| Compound | Method | Remark | Result |
|---|---|---|---|
| (Sc,Ge)O_x-inserted amorphous SiO2/HfO2 (inserted cations: 75% Sc, 25% Ge) | ML-DFT-r2SCAN | a learned potential made the glass; this method failed a lab check; the HfO2 is largely crystalline | threshold voltage shift -0.119 V |
| amorphous 90.3SiO2·7.2TiO2·2.6Al2O3 | ML-DFT-r2SCAN | a learned potential made the glass | predicted band gap including tail states 3.80 eV |